| formula | functional | remark | effective work function [eV] |
|---|---|---|---|
| Si3Zr–a-Al2O3 interface, with 4.5 O/nm² at the interface | ML-DFT (r2SCAN) | a learned potential made the glass; this method failed a lab check | 4.0 |
| Mo3V–a-ZrO2 interface | ML-DFT (r2SCAN) | a learned potential made the glass; this method failed a lab check | 4.0 |
| crystalline TaZr–a-Al2O3 interface, with 4.5 O/nm² at the interface | ML-DFT (r2SCAN) | a learned potential made the glass; this method failed a lab check | 3.7 |
| Ta3Bi–a-Al2O3 interface, with 2 O/nm² at the interface | ML-DFT (r2SCAN) | a learned potential made the glass; this method failed a lab check | 4.3 |
| crystalline Hf3TaN4–a-ZrO2 interface | ML-DFT (r2SCAN) | a learned potential made the glass; this method failed a lab check | 4.1 |
| BiLu–a-HfSiO4 interface | ML-DFT (r2SCAN) | a learned potential made the glass; this method failed a lab check | 3.7 |
| BeY–a-HfO2 interface | ML-DFT (r2SCAN) | a learned potential made the glass; this method failed a lab check | 3.3 |
| largely disordered Zr3Ti–a-ZrO2 interface | ML-DFT (r2SCAN) | a learned potential made the glass; this method failed a lab check | 3.6 |
| crystalline Hf3RuN4–a-ZrO2 interface | ML-DFT (r2SCAN) | a learned potential made the glass; this method failed a lab check | 3.7 |
| Ir3Ru on amorphous ZrO2 | ML-DFT (r2SCAN) | a learned potential made the glass; this method failed a lab check | 4.7 |
| crystalline Ta3NbC4 on amorphous Al2O3 with 4.5 O/nm² between them | ML-DFT (r2SCAN) | a learned potential made the glass; this method failed a lab check | 4.1 |
| crystalline Zr3Mo on amorphous Al2O3 | ML-DFT (r2SCAN) | a learned potential made the glass; this method failed a lab check | 3.6 |
| CdV–a-HfO2 interface | ML-DFT (r2SCAN) | a learned potential made the glass; this method failed a lab check | 3.7 |
| crystalline NiPt on amorphous HfO2 | ML-DFT (r2SCAN) | a learned potential made the glass; this method failed a lab check | 5.0 |
| Cr3Ni–a-ZrO2 interface | ML-DFT (r2SCAN) | a learned potential made the glass; this method failed a lab check | 4.2 |
| ReSi on amorphous HfSiO4 with 7 O/nm² between them | ML-DFT (r2SCAN) | a learned potential made the glass; this method failed a lab check | 4.8 |